Learned estimates of DFT results for possibly hypothetical materials

Q: What does ML-DFT (r2SCAN) give for hexagonal SnScY<sub>3</sub>S<sub>7</sub> [P6<sub>3</sub>]?
A: The vibrational free energy (100 K) is 30.5 meV/atom.

Task: estimate the ML-r2SCAN+rVV10 result for K(110) on C(0001) (graphite structure) (remark: this method failed a lab check).
Answer: contact angle 26 degrees